Bi2O2S (space group Pnnm), (001) surface, from the bulk band edges | ML-r2SCAN+rVV10 | ionization potential: 5.39 eV
Hf4Zr24Co4Pt3 (space group Pmmm, #47) | ML-DFT-r2SCAN | shear modulus: 45.9 GPa